Y3BiO6 in R-3, Nb on Y's site | an ML model of the study of a defect (r2SCAN, against HSE06's band edges) (remark: further charges may be stable) | energy of formation of the defect with the Fermi energy at the gap centre, in the growth limit that favours it 3.32 eV
tetragonal CsHF2 in I4/mcm, #140, interstitial cesium, optimal growth conditions for forming the defect | ML-r2SCAN with HSE06 band edges (remark: further charges may be stable) | formation energy with the Fermi level at midgap 1.24 eV
tetragonal In2TeS4 in I4/m, #87, nickel substituting for indium, optimal growth conditions for forming the defect | ML-r2SCAN+rVV10 with HSE06 band edges (remark: further charges may be stable) | formation energy with the Fermi level at midgap 0.59 eV
monoclinic PrV3O9 in P2_1/m, #11, interstitial vanadium, optimal growth conditions for forming the defect | ML-r2SCAN with HSE06 band edges (remark: further charges may be stable) | formation energy with the Fermi level at midgap 1.37 eV
monoclinic La6Al2Ge2Se15 in P2_1/c, #14, cobalt substituting for lanthanum | an ML model of the study of a defect (r2SCAN, against HSE06's band edges) (remark: further charges may be stable) | energy of formation of the defect with the Fermi energy at the gap centre, in the growth limit that favours it 1.59 eV
Mg3N2 in Ia-3, Te on N's site, in the growth that favours it most | ML-r2SCAN with HSE06 band edges (remark: further charges may be stable) | formation energy with the Fermi level at midgap 1.86 eV
orthorhombic GeS in Pnma, #62, bismuth substituting for germanium, optimal growth conditions for forming the defect | ML-r2SCAN+rVV10 with HSE06 band edges (remark: further charges may be stable) | formation energy with the Fermi level at midgap 0.79 eV
monoclinic Na2ThCr2O7 in C2/m, #12, sodium vacancy | an ML model of the study of a defect (r2SCAN, against HSE06's band edges) (remark: further charges may be stable) | energy of formation of the defect with the Fermi energy at the gap centre, in the growth limit that favours it 0.88 eV
Cs2PdS in Cmcm, S vacancy, in the growth that favours it most | ML-r2SCAN with HSE06 band edges (remark: further charges may be stable) | formation energy with the Fermi level at midgap 1.28 eV
monoclinic Zr8SN8O3 in Cm, #8, sulfur vacancy, optimal growth conditions for forming the defect | ML-r2SCAN with HSE06 band edges (remark: further charges may be stable) | formation energy with the Fermi level at midgap 1.67 eV
monoclinic Y3ONS2 in C2/m, #12, fluorine substituting for sulfur, optimal growth conditions for forming the defect | ML-r2SCAN with HSE06 band edges (remark: further charges may be stable) | formation energy with the Fermi level at midgap -0.13 eV
cubic GeSi7 in P-43m, #215, antimony substituting for germanium, optimal growth conditions for forming the defect | ML-r2SCAN with HSE06 band edges (remark: further charges may be stable) | formation energy with the Fermi level at midgap 0.63 eV
PdSiSe3 in C2/m, interstitial Cu | an ML model of the study of a defect (r2SCAN+rVV10, against HSE06's band edges, with one trapped carrier's self-interaction removed) (remark: further charges may be stable) | energy of formation of the defect with the Fermi energy at the gap centre, in the growth limit that favours it 0.64 eV
half-Heusler TmPtSb, selenium substituting for antimony, optimal growth conditions for forming the defect | ML-r2SCAN with HSE06 band edges (remark: further charges may be stable) | formation energy with the Fermi level at midgap 1.76 eV
trigonal PaAl3VTe3O18 in P3, #143, oxygen vacancy, optimal growth conditions for forming the defect | ML-r2SCAN with HSE06 band edges (remark: further charges may be stable) | formation energy with the Fermi level at midgap 1.80 eV
triclinic LaBi6O4(PO4)4 in P-1, #2, interstitial lanthanum, optimal growth conditions for forming the defect | ML-r2SCAN with HSE06 band edges (remark: further charges may be stable) | formation energy with the Fermi level at midgap 4.57 eV
Cu3PSe4 in Pmn21, interstitial F | an ML model of the study of a defect (r2SCAN, against HSE06's band edges) (remark: further charges may be stable) | energy of formation of the defect with the Fermi energy at the gap centre, in the growth limit that favours it 1.24 eV
orthorhombic SrY2S4 in Pnma, #62, sodium substituting for strontium, optimal growth conditions for forming the defect | ML-r2SCAN with HSE06 band edges (remark: further charges may be stable) | formation energy with the Fermi level at midgap 0.14 eV
monoclinic Li5TaO5 in C2/m, #12, samarium substituting for lithium, optimal growth conditions for forming the defect | ML-r2SCAN with HSE06 band edges (remark: further charges may be stable) | formation energy with the Fermi level at midgap -0.75 eV
monoclinic Sr6La2Bi3Sb3 in C2, #5, antimony vacancy, optimal growth conditions for forming the defect | ML-r2SCAN with HSE06 band edges (remark: further charges may be stable) | formation energy with the Fermi level at midgap 0.99 eV
zinc-blende YN, yttrium on the nitrogen site, optimal growth conditions for forming the defect | ML-r2SCAN with HSE06 band edges (remark: further charges may be stable) | formation energy with the Fermi level at midgap 3.26 eV
cubic MgCd3Se4 in P-43m, #215, nickel substituting for magnesium, optimal growth conditions for forming the defect | ML-r2SCAN+rVV10 with HSE06 band edges (remark: further charges may be stable) | formation energy with the Fermi level at midgap 0.61 eV
monoclinic GaSbO4 in P2_1/c, #14, carbon substituting for oxygen, optimal growth conditions for forming the defect | ML-r2SCAN with HSE06 band edges (remark: further charges may be stable) | formation energy with the Fermi level at midgap 4.36 eV
Ba2Cu12Sn3Ge24As6 in I41/a, Cu vacancy, in the growth that favours it most | ML-r2SCAN with HSE06 band edges (remark: further charges may be stable) | formation energy with the Fermi level at midgap 0.35 eV
monoclinic Ge(PtO3)2 in P2_1/c, #14, interstitial germanium, optimal growth conditions for forming the defect | ML-r2SCAN with HSE06 band edges (remark: further charges may be stable) | formation energy with the Fermi level at midgap 4.77 eV
tetragonal MgCdZn2Se4 in I-42m, #121, aluminum substituting for magnesium, optimal growth conditions for forming the defect | ML-r2SCAN+rVV10 with HSE06 band edges (remark: further charges may be stable) | formation energy with the Fermi level at midgap -0.45 eV
trigonal BaInGaF6 in P3m1, #156, hydrogen substituting for fluorine, optimal growth conditions for forming the defect | ML-r2SCAN with HSE06 band edges (remark: further charges may be stable) | formation energy with the Fermi level at midgap 1.48 eV
Cu2ZnGeS4 in I-42m, Mg on Zn's site, in the growth that favours it most | ML-r2SCAN with HSE06 band edges (remark: further charges may be stable) | formation energy with the Fermi level at midgap 0.11 eV
olivine-type Mg2GeSe4, aluminum substituting for magnesium, optimal growth conditions for forming the defect | ML-r2SCAN with HSE06 band edges (remark: further charges may be stable) | formation energy with the Fermi level at midgap 0.39 eV
Y2TiO5 in Pnma, interstitial O, in the growth that favours it most | ML-r2SCAN with HSE06 band edges (remark: further charges may be stable) | formation energy with the Fermi level at midgap 1.32 eV
tetragonal Bi2InO4F in P4/mmm, #123, fluorine on the indium site, optimal growth conditions for forming the defect | ML-r2SCAN with HSE06 band edges (remark: further charges may be stable) | formation energy with the Fermi level at midgap 3.35 eV
tetragonal Ca2Mg2GeSi in P4mm, #99, hydrogen at an interstitial site, optimal growth conditions for forming the defect | ML-r2SCAN with HSE06 band edges (remark: further charges may be stable) | formation energy with the Fermi level at midgap 0.89 eV